Provenance: each value below was estimated by a machine-learned model emulating the named method, and none was calculated or measured. Some random noise has been added.

Entry for the nearest-neighbour pair of Se at a site normally held by O and a single S interstitial in polar orthorhombic HfO2: ML-predicted HSE06 binding energy (cost of moving the two defects far apart, all species neutral) = about 0.2 eV.
ML-predicted HSE06 | Sn at a site normally held by Ga immediately neighbouring a single H atom replacing As in In0.5Ga0.5As, with In and Ga in alternate (001) planes (the real alloy is mostly random) | neutral-pair binding energy | 0.8 eV
The value we adopt for the ML-predicted r2SCAN relaxed film-substrate work of separation of the Fe(110)/PdCoO2(01-12) (delafossite structure) boundary decorated with 13.9 atoms of Cl per square nanometre (remark: not checked against measurements) is 0.8 J/m².
The ML-predicted r2SCAN result for the relaxed separation work (lower of the values for leaving the impurity on the film or on the substrate) of the TiAl(101)/rutile-type IrO2(100) boundary decorated with 1.3e15 Mg atoms per square centimetre (remark: not checked against measurements) is 2.57 J/m².
For the binding energy (energy released when two neutral defects form a neutral pair) for W occupying one Si site adjacent to a single Si vacancy in SiGe (F-43m), the ML-predicted HSE06 value is 2.4 eV.
The ML-predicted r2SCAN result for the segregation energy of one vanadium atom in an interstitial position at the interface of Yb3Ge5 on Ge(111) (remark: an idealized interface) is -1.2 eV.
ML-predicted HSE06 | Sb on the Si sublattice adjacent to one B atom in place of a host Si atom in Si3N4 (P63/m) | neutral-pair binding energy (positive when the pair is more stable than its separate neutral parts) | 4.87 eV
The ML-predicted r2SCAN+rVV10 prediction for the separation energy per unit area (after relaxation, impurity kept on the side that minimizes the energy) of the Cu(111)-on-WSi2(001) (molybdenum disilicide structure) interface carrying 3.6e14 atoms/cm² of Cl (remark: this method has passed no lab check, and failed one on pairs that react) is 1.0 J/m2.
Based on ML-predicted HSE06, the neutral-pair binding energy for the Y_Mo substitutional defect directly beside one Zn atom in an interstitial position in bulk 2H-MoS2 is estimated at about 2.22 eV.
Q: What is the ML-predicted HSE06 pair binding energy for the Ag adatom paired with H occupying one S site at nearest-neighbour distance in monolayer WS2 (remark: all defects neutral)? A: about 2.0 eV.
Q: What is the ML-predicted HSE06 neutral-state binding energy for SiGe containing a vacant Si site and Ca substituting for Ge as nearest neighbours? A: about 3.3 eV.
The ML-predicted HSE06 binding energy (energy released when two neutral defects form a neutral pair) for a complex of the Ti monovacancy and Te at a site normally held by O at nearest-neighbour separation in SrTiO3 is 7.2 eV.
For a pair of adjacent defects in monoclinic ZrO2 comprising Cl substituting for O and the Li_Zr substitutional defect (remark: all defects neutral), we find the ML-predicted HSE06 defect-pair binding energy to be 6.2 eV.
The neutral complex binding energy that ML-predicted HSE06 assigns to the first-neighbour pair formed by a single S atom replacing O and substitutional Cr on the Al site in θ-Al2O3 is 1.2 eV.
The ML-predicted r2SCAN prediction for the relaxed work of adhesion of Rh(001) in contact with scheelite-type BaWO4(001) across an interface containing 11.1 B atoms per square nanometre (remark: not checked against measurements) is about 0.52 J/m².
The predicted relaxed separation energy per unit area for the Nb(110)/CuAl2-type Ta2B(101) interface with S at 11.5 atoms per nm² (remark: not checked against measurements), using ML-predicted r2SCAN, is 2.68 J/m2.
Based on ML-predicted HSE06, the association energy (energy released on pairing, with all species neutral) for the Ru_i defect and a single Pd interstitial side by side in BAs (F-43m) is estimated at about 1.52 eV.
Entry for an extra Ni atom between lattice sites taken up by the V_C defect in SiC (F-43m): ML-predicted HSE06 pair binding energy (energy of the isolated neutral defects minus that of the neutral pair) = 4.1 eV.
